| Compound | Theory | W_ad (unrelaxed) [J/m²] |
|---|---|---|
| graphite/PdS2 monolayer junction | ML-r²SCAN+rVV10 | 0.3 |